Surrogate-model predictions

crystalline InGaZnO4, with Ga and Zn ordered in rows, F atom occupying an O site paired with an extra, interstitial Cr atom / ML-HSE06 / energy lowering upon pairing, F_O(+1) + Cr_i(+1) → F_O–Cr_i(+2): -0.27 eV
α-quartz SiO2, complex of one Cu atom in an interstitial position and Zn on the Si sublattice at nearest-neighbour separation / surrogate HSE06 (remark: shallow levels aren't counted) / +1/0 charge-state transition energy above the VBM: 2.25 eV
wurtzite GaN, first-neighbour pair formed by Y on the Ga sublattice and substitutional As on the N site / surrogate HSE06 / binding energy of the complex formed via As_N(+1) + Y_Ga(0) → As_N–Y_Ga(+1): -0.16 eV
diamond (C), complex of substitutional Te on the C site and the Ge_C substitutional defect at nearest-neighbour separation / ML-predicted HSE06 / energy released by the reaction Ge_C(0) + Te_C(0) → Ge_C–Te_C(0): -1.13 eV
beta-Ga2O3 in C2/m, Hf_Ga-Cu_i pair / ML-HSE06 / energy lowering upon pairing, Hf_Ga(+1) + Cu_i(+1) → Hf_Ga–Cu_i(+2): -0.28 eV
monoclinic ZrO2 in P21/c, C_O substitution paired with In replacing a Zr atom / surrogate HSE06 (remark: shallow levels aren't counted) / +3/+2 ionization level above the VBM: 2.98 eV
monoclinic HfO2 in P21/c, nearest-neighbor pair of a missing Hf atom and a La_Hf substitution / ML-estimated HSE06 / charge-neutral pair binding energy: 1.35 eV
zinc-blende GaP in F-43m, As_Ga substitution paired with Ti on the Ga site / ML-predicted HSE06 / association energy for As_Ga(+2) + Ti_Ga(+1) → As_Ga–Ti_Ga(+3): -0.61 eV
beta-Si3N4 in P63/m, Ge on Si's site next to interstitial Mn / ML-HSE06 (remark: shallow levels aren't counted) / distance of the +3/+2 level below the conduction band: 5.65 eV
alpha-Al2O3 in R-3c, nearest-neighbor pair of an O interstitial and the Al vacancy / surrogate HSE06 (remark: shallow levels aren't counted) / position of the +3/+2 level above the VBM: 0.22 eV
zinc-blende ZnS, H interstitial directly beside the Cu interstitial / ML-estimated HSE06 / binding energy (Fermi level at mid-gap): 0.17 eV
bulk hexagonal BN, complex of Ca on the B site and Ta replacing a B atom / surrogate HSE06 / neutral binding energy: 3.11 eV